Approximate values: calculated results with some random noise added.

If approximate r2SCAN+rVV10 with HSE06 band edges is used for R-3m Sb(0001) on P63/mmc BaNiO3(10-10) (remark: this method failed a lab check: a barrier's change between two metals on one substrate), the resulting hole barrier is 1.6 eV.
In approximate hybrid DFT (HSE06), the binding energy (positive if they attract) (Fermi level at mid-gap) associated with a gallium–carbon defect pair (Ga_{Hf}–C_{O}) in monoclinic ordered Hf0.5Zr0.5O2 (Pc, no. 7, ordered alloy phase) (remark: the host may rearrange around C_O(+4)) is 2.9 eV.
Q: What is the approximate hybrid DFT (HSE06) binding energy (positive if they attract) (Fermi level at the host's own trapped hole's level) for C on O's site next to Ge on Ga's site in β-Ga2O3 (C2/m) (remark: the host may rearrange around C_O–Ge_Ga(+7); C_O–Ge_Ga(+7) may not be converged; C_O(+5) may not be converged)? A: about -0.31 eV.
Approximate DFT (r2SCAN) | a calcium–aluminum defect pair (Ca_{Zr}–Al_{Zr}) in monoclinic ZrO2 (P2_1/c, no. 14) (remark: the host may rearrange around Al_Zr–Ca_Zr(0); the host may rearrange around Al_Zr–Ca_Zr(-1)) | transition level above valence band (0/-1) | about 0.1 eV
Result for a PtSeTe/WS2 van der Waals heterostructure, approximate r2SCAN+rVV10 with HSE06 band edges level, electron barrier from the lower sheet into the upper: 0.24 eV.
In the approximate hybrid DFT (HSE06) description of a zirconium–germanium defect pair (Zr_{Ga}–Ge_{Ga}) in β-Ga2O3, the binding energy (positive if they attract) (between neutral defects) is -0.28 eV.
In the approximate r2SCAN (Ansatz, on VASP's structure) description of In substituting for Si in plane 2 (site 2, 4 Si neighbors) at the a-Ti0.33Si0.67/Si interface, sample 4, the segregation energy from the bulk is -0.67 eV.
For a LaOCl/SnSe2 van der Waals heterostructure (remark: this method failed a lab check: barrier for holes), the hole barrier from the lower sheet into the upper at the approximate r2SCAN+rVV10 with HSE06 band edges level of theory is about 1.86 eV.
